Machine-learning estimates, not calculations

ZnWO4(010) [P2/c] covered by KLaTe2(10-14) [R-3m] was studied in estimated r²SCAN+rVV10, where its interfacial work of separation equals 0.9 J/m².
TaP(101) [I4_1md] covered by V3B4(001) [Immm] was studied in estimated r²SCAN+rVV10, where its interfacial work of separation equals 4.2 J/m².
Zn2SnO4(010) [Imma] [spinel (110)] covered by LiZnN(110) [F-43m] was studied in estimated r²SCAN+rVV10, where its interfacial work of separation equals 2.4 J/m².
Within estimated r²SCAN+rVV10, ScAl3(100) [Pm-3m] covered by Pt3Te4(0001) [R-3m] is found to have an interfacial work of separation of 1.2 J/m².
P4/mmm MnIr(101) on Fd-3m Pd13Te3(111) was studied in estimated r²SCAN+rVV10, where its interfacial work of separation equals 3.4 J/m².
SrZnF4(001) [I4_1/a] covered by ZrSi2(010) [Cmcm] was studied in estimated r²SCAN+rVV10 (remark: this method failed a lab check: work of separation), where its interfacial work of separation equals 1.4 J/m².
Within estimated r²SCAN+rVV10, NiTiO3(0001) [R-3] covered by MoGe2(100) [Pnma] (remark: this method failed a lab check: work of separation) is found to have an interfacial work of separation of 1.2 J/m².
Within estimated r²SCAN+rVV10, WC(10-11) [P-6m2] covered by TiSb2(110) [I4/mcm] is found to have an interfacial work of separation of 3.1 J/m².
ZnS(111)B [F-43m] covered by La(0001) [P6_3/mmc] was studied in estimated r²SCAN+rVV10 (remark: this method failed a lab check: work of separation), where its interfacial work of separation equals 2 J/m².
P63/mcm Ta5N6(10-10) on P21212 Pd7Se4(100) was studied in estimated r²SCAN+rVV10, where its interfacial work of separation equals 3.1 J/m².
Within estimated r²SCAN+rVV10, NdSF(001) [P4/nmm] covered by NdSe2(100) [P2_1/c] is found to have an interfacial work of separation of 0.4 J/m².
Fd-3m HfMo2(100) on Im-3m Fe(110) was studied in estimated r²SCAN+rVV10, where its interfacial work of separation equals 4.4 J/m².
Within estimated r²SCAN+rVV10, SiGe(110) [F-43m] covered by YGe(001) [Cmcm] (remark: this method failed a lab check: work of separation) is found to have an interfacial work of separation of 1.7 J/m².
Ca(001) deposited on FeB-structured HfSi(210) was studied in estimated r²SCAN+rVV10 (remark: this method has passed no lab check, and failed one on pairs that react), where its interfacial work of separation equals 1.7 J/m².
Within estimated r²SCAN+rVV10, Fm-3m Co2MnGe(100) on Pm-3m MgAu(111) is found to have an interfacial work of separation of 2.8 J/m².
Within estimated r²SCAN+rVV10, Re(0001) deposited on N-terminated TaN(0001) (tungsten carbide type) (remark: this method has passed no lab check, and failed one on pairs that react) is found to have an interfacial work of separation of 4.6 J/m².
Within estimated r²SCAN+rVV10, LaFeO3(100) [Pnma] covered by HgF2(110) [Fm-3m] is found to have an interfacial work of separation of 2 J/m².
Within estimated r²SCAN+rVV10, RuAl(111) [Pm-3m] covered by NiSi2(110) [Fm-3m] is found to have an interfacial work of separation of 4.6 J/m².
Within estimated r²SCAN+rVV10, Fdd2 Sr3P4(100) on Pm-3m KZnF3(100) is found to have an interfacial work of separation of 1.1 J/m².
P-6m2 MoP(0001) on Pm-3m ScPt3(110) was studied in estimated r²SCAN+rVV10, where its interfacial work of separation equals 4.9 J/m².
I4/m Nb5Se4(100) on Fd-3m TiW(100) [bcc (100)] was studied in estimated r²SCAN+rVV10, where its interfacial work of separation equals 2.2 J/m².
Within estimated r²SCAN+rVV10, P63/mmc Ti2GaN(10-11) on Fm-3m LaSe(100) is found to have an interfacial work of separation of 1.5 J/m².
Within estimated r²SCAN+rVV10, Pm-3n Cr3Si(100) on F-43m DyNiSb(100) (remark: this method failed a lab check: work of separation) is found to have an interfacial work of separation of 3.3 J/m².
Within estimated r²SCAN+rVV10, ZrGe(110) [Pnma] covered by Zr5Al3C(10-10) [P6_3/mcm] is found to have an interfacial work of separation of 2.9 J/m².